Estimated by a model fitted to DFT

[surrogate r2SCAN+rVV10] cubic tantalum carbide (100) on top of cubic SrPd₂ (100): work of separation = 2 J/m²
[surrogate r2SCAN+rVV10] trigonal CaMg₂As₂ (0001) on top of hexagonal sodium arsenide (0001): work of separation = 0.64 J/m²